Within ML-r²SCAN, a (10-12)-oriented surface of Au<sub>5</sub>Pb (P6/mmm, no. 191) is found to have a specific surface energy of 0.69 J/m^2.